# ML estimates for possibly hypothetical materials (not simulated directly)

| Compound | Space group | Theory | ΔE_f [eV per atom] |
|---|---|---|---|
| NaMn2InSe4 | I-42m | ML-r²SCAN+rVV10 | -0.9 |
| Hf7Mg4Sc4VO26 | P1 | ML-r²SCAN | -3.6 |
| Ba6Cd13Sb13 | P-3 | ML-r²SCAN | -0.6 |
| Hf8ZrCoSi7 | P422 | ML-r²SCAN | -0.9 |
| NaCaAlF6 | P-31c | ML-HSE06+D3 | -3.7 |
| Mg3Al2VCd3Te10 | Cmmm | ML-r²SCAN+rVV10 | -0.6 |
| K2NpS3 | C2/m | ML-r²SCAN+rVV10 | -1.8 |
| K2PdTe3O12 | R-3m | ML-r²SCAN | -1.2 |
| Ba3SiNiGePd | Cm | ML-r²SCAN | -0.6 |
| Ca2BeGa2Si21N32 | P-1 | ML-r²SCAN | -1.2 |
| Y3Mg2Pd2CuAl | P1 | ML-r²SCAN | -0.6 |
| Na2AgYBr6 | C2 | ML-r²SCAN+rVV10 | -1.7 |
| PtCu22Au4 | F-43m | ML-r²SCAN | 0.0 |
| LaNi5P2 | Immm | ML-r²SCAN | -0.7 |
| CaBe4HfO7 | F-43m | ML-r²SCAN+rVV10 | -3.2 |
| Cs2BaBi2O6 | C2/m | ML-r²SCAN | -1.6 |